Estimates, from a fitted model

For each compound: ML-estimated static dielectric constant ε_s; ML-estimated bulk modulus [GPa]; ML-estimated volume per atom [Å³]
ZrB$_{2}$Sb$_{2}$S$_{10}$: 18.6 23.8 22.8
MgTa2S6: 34.8 46.4 20.3
ScInO$_{3}$: 13.9 181 12.48
PbTi0.64Hf0.36O3: 323 89 13.31
Mg$_{3}$ZnSb$_{2}$O$_{9}$: 10.5 165 10.74
LiAlV$_{2}$O$_{7}$: 10.1 70 11.75
Ho$_{4}$Fe$_{2}$Cu$_{2}$Se$_{3}$O$_{17}$: 12.7 105 13.12
EuFe3C2O8: 10.4 107 11.14
Tb$_{2}$Pb$_{2}$O$_{7}$: 23.3 165 13.71
YbCrS$_{0.1}$O$_{2.9}$: 20.0 194 10.90
PbTi0.6Sn0.4O3: 702 102 13.14
Ba$_{2}$ZnNP: 26.4 47.6 25.4
RbK0.3W1.7O6: 22.5 67 15.35
RhAsO$_{3}$ (R-3c): 11.4 121 11.85
CaHf0.4Ti0.6O3: 88 160 11.81
Y$_{2}$MgSnS$_{6}$: 15.4 69 21.8
Eu2Sr3Cl2O5 (I4/mmm): 13.1 73 18.50
SrHf$_{0.19}$Ti$_{0.81}$O$_{3}$ (Pm-3m): 229 166 12.20
BrGd3O4: 13.7 94 17.48
Tl$_{2}$S$_{3}$ (dithallium trisulfide): 23.8 23.9 25.8
GeTe$_{3}$O$_{8}$ (Ia-3): 15.3 38.2 14.33
MgTl$_{2}$S$_{2}$: 27.7 27.3 25.2
Mg$_{4}$P$_{2}$O$_{9}$: 6.1 101 11.25
Fe$_{0.42}$Mg$_{0.58}$O (Fm-3m): 12.6 160 9.69